Compound & Symmetry & Method & Electron polaron binding energy [meV] \\
\hline
Sr2RhAlS5 & Cmc21 & ML-r2SCAN & 58 \\
ZnHPO$_{3}$ & Cc, #9 & ML-r2SCAN+rVV10 and r2SCAN & 146 \\
BiMg$_{2}$AsO$_{6}$ & R3, #146 & ML-r2SCAN & 152 \\
Sr$_{2}$SnO$_{2}$S$_{2}$ & P2$_{1}$/m, #11 & ML-r2SCAN & 74 \\
AgBiMo$_{2}$O$_{8}$ & I$\bar{4}$, #82 & ML-r2SCAN & 185 \\
V$_{2}$WO$_{7}$ & P$\bar{1}$, #2 & ML-r2SCAN & 167 \\
KGeON & Pca2$_{1}$, #29 & ML-r2SCAN & 96 \\
Mg$_{2}$Si$_{7}$Bi$_{2}$O$_{19}$ & Amm2, #38 & ML-r2SCAN & 238 \\
TlSH & P21/m & ML-r2SCAN & 31 \\
Y$_{2}$Zn(SO$_{4}$)$_{2}$(TeO$_{3}$)$_{2}$ & P$\bar{1}$, #2 & ML-r2SCAN & 313 \\
Ca$_{2}$Y$_{8}$Si$_{2}$Se$_{17}$ & P$\bar{1}$, #2 & ML-r2SCAN & 46 \\
Sr2VO4F & Pbcm & ML-r2SCAN & 369 \\
SrLiScS$_{3}$ & P2$_{1}$/m, #11 & ML-r2SCAN & 80 \\
SrCa$_{2}$Ti$_{2}$O$_{7}$ & P4$_{2}$/mnm, #136 & ML-r2SCAN & 212 \\
TlAcTe$_{2}$ & Fm$\bar{3}$m, #225 & ML-r2SCAN+rVV10 and r2SCAN & 23 \\
Si$_{3}$As$_{2}$Bi & C2/m, #12 & ML-r2SCAN+rVV10 and r2SCAN & 0 \\
K2PtCl4 & #123 & ML-r2SCAN+rVV10 and r2SCAN & 89 \\
ZnHfN2 & P3m1 & ML-r2SCAN & 129 \\
Sr5RuPt6IO21 & P3 & ML-r2SCAN & 139 \\
AgTcSe$_{4}$ & I4$_{1}$/a, #88 & ML-r2SCAN & 1 \\
Mg2Hg2TeSe3 & C2 & ML-r2SCAN+rVV10 and r2SCAN & 12 \\
BaTa$_{4}$Ga$_{4}$Hg$_{3}$O$_{19}$ & P$\bar{4}$2m, #111 & ML-r2SCAN & 134 \\
Li$_{10}$Bi$_{3}$BS$_{11}$ & Cmm2, #35 & ML-r2SCAN & 68 \\
BaZnP$_{2}$O$_{7}$ & P$\bar{1}$, #2 & ML-r2SCAN & 152 \\